Estimated by a model fitted to DFT

ML-r²SCAN+rVV10 run on LaZn5(10-10)/Cd(0001) finished: work per unit area to separate the interface into two free surfaces = 1.61 J/m2
ML-r²SCAN+rVV10 run on Pm-3m Ti3AlN(110) on Pmmn Cu3Ge(100) finished: work per unit area to separate the interface into two free surfaces = 3.69 J/m2
ML-r²SCAN+rVV10 run on tugarinovite-structured MoO2(−101) with a Nb(110) overlayer (remark: this method has passed no lab check, and failed one on pairs that react) finished: reversible work per unit area to separate the interface into two free surfaces = 3.35 J/m2
ML-r²SCAN+rVV10 run on Mo3Si(100)/Mo2C(111) finished: work per unit area to separate the interface into two free surfaces = 4.55 J/m2
ML-r²SCAN+rVV10 run on TiSi2(010) [Fddd]/RbHoSe2(0001) (remark: this method failed a lab check: work of separation) finished: work per unit area to separate the interface into two free surfaces = 0.33 J/m2
ML-r²SCAN+rVV10 run on SrHg(100)/MoSi2(001) finished: work per unit area to separate the interface into two free surfaces = 2.02 J/m2
ML-r²SCAN+rVV10 run on litharge-structured SnO(001) with a Pt3Sn(111) overlayer (remark: this method failed a lab check: a work of adhesion's change between two substrates) finished: reversible work per unit area to separate the interface into two free surfaces = 1.5 J/m2
ML-r²SCAN+rVV10 run on R-3 CaPtF6(01-12) on Fm-3m CdF2(111) finished: work per unit area to separate the interface into two free surfaces = 0.57 J/m2
ML-r²SCAN+rVV10 run on Pm-3m ThRh3(100) on Fddd SrN6(011) (remark: this method failed a lab check: work of separation) finished: work per unit area to separate the interface into two free surfaces = 1.09 J/m2
ML-r²SCAN+rVV10 run on SrSn(010)/V5Si3(101) finished: work per unit area to separate the interface into two free surfaces = 1.94 J/m2
ML-r²SCAN+rVV10 run on InTe(111)/NbSi2(0001) finished: work per unit area to separate the interface into two free surfaces = 1.56 J/m2
ML-r²SCAN+rVV10 run on NiSi2(111)/KBr(100) (remark: this method failed a lab check: work of separation) finished: work per unit area to separate the interface into two free surfaces = 0.32 J/m2